Crystal & Space group & Theory & Remark & Result \\
\hline
ScMn$_{2}$Ti$_{3}$(PO$_{4}$)$_{6}$ & P1 & ML-r2SCAN+U & - & conduction-band effective mass 34 m0 \\
Ga$_{0.3125}$In$_{0.6875}$As/GaAs on a (001) In$_{0.25}$Ga$_{0.75}$As substrate & - & ML-HSE06+SOC & this method failed a lab check & E$_{c}$(GaAs) - E$_{c}$(In$_{0.6875}$Ga$_{0.3125}$As) 0.42 eV \\